Machine-learning estimates, not calculations

surrogate r2SCAN+rVV10 gives P-3m1 PtSe2(0001) on Pm-3m Sc3InN(100) a work of separation of 1.94 J/m².